According to ML-r²SCAN, MgBRh4Zn2 in P4/mmm has a cohesive energy per atom of 4.6 eV atom⁻¹.
According to ML-r²SCAN, Be4VNb3C8 in R-3m, #166 has a cohesive energy per atom of 6.5 eV atom⁻¹.
At the ML-r2SCAN+rVV10 level, Li2GeF4 in Fd-3m, #227 shows a cohesive energy per atom of 4.2 eV atom⁻¹.
According to ML-r2SCAN+rVV10, K3Sn6PO12 in P213, #198 has a cohesive energy per atom of 4.6 eV atom⁻¹.
According to ML-r2SCAN+rVV10, K3Sr2Cl8 in P-1 has a cohesive energy per atom of 3.7 eV atom⁻¹.
According to ML-r²SCAN, La3CoIn2 in P4/mmm, #123 has a cohesive energy per atom of 4.0 eV atom⁻¹.
According to ML-r²SCAN, Hf4IrAs in P4/mcc, #124 has a cohesive energy per atom of 6.7 eV atom⁻¹.
According to ML-r²SCAN, Ti3Pd4Sn4 in I-42m, #121 has a cohesive energy per atom of 4.5 eV atom⁻¹.
At the ML-r²SCAN level, Pr2Zn3Ge in P3m1 shows a cohesive energy per atom of 3.3 eV atom⁻¹.
At the ML-r2SCAN+rVV10 level, Rb4GeI6 in R-3c, #167 shows a cohesive energy per atom of 2.8 eV atom⁻¹.
According to ML-r²SCAN, MgAl2Te4 in I-4, #82 has a cohesive energy per atom of 3.3 eV atom⁻¹.
According to ML-r²SCAN, Mg3CuZn in P21/m has a cohesive energy per atom of 2.1 eV atom⁻¹.
At the ML-r2SCAN+rVV10 level, Ta6Rh5Pt in Immm shows a cohesive energy per atom of 7.5 eV atom⁻¹.
According to ML-r2SCAN+rVV10, AgSbTeSe in R3m has a cohesive energy per atom of 2.9 eV atom⁻¹.
At the ML-r²SCAN level, SrYLa2 in P4/mmm shows a cohesive energy per atom of 3.4 eV atom⁻¹.
At the ML-r²SCAN level, Cr2NiSeS4 in P21/c, #14 shows a cohesive energy per atom of 3.9 eV atom⁻¹.
At the ML-r²SCAN level, AlNi10W in R-3m, #166 shows a cohesive energy per atom of 5.0 eV atom⁻¹.
At the ML-r2SCAN+rVV10 level, C8H20Cu3N2O14P4 in P-1 shows a cohesive energy per atom of 4.5 eV atom⁻¹.
At the ML-r²SCAN level, Y2VZnN in P4/mmm, #123 shows a cohesive energy per atom of 4.7 eV atom⁻¹.
According to ML-r²SCAN, ZnIr8 in I4/mmm has a cohesive energy per atom of 6.5 eV atom⁻¹.
At the ML-r²SCAN level, CdNb2O6 in P-31m, #162 shows a cohesive energy per atom of 6.0 eV atom⁻¹.
According to ML-r2SCAN+rVV10, Ti2Cd2B3 in P-3m1, #164 has a cohesive energy per atom of 5.2 eV atom⁻¹.
At the ML-r²SCAN level, LaAu3In4 in P4/mmm, #123 shows a cohesive energy per atom of 3.5 eV atom⁻¹.
According to ML-r²SCAN, Mg2Mn2V3Pd4Pt3 in P-3m1 has a cohesive energy per atom of 4.7 eV atom⁻¹.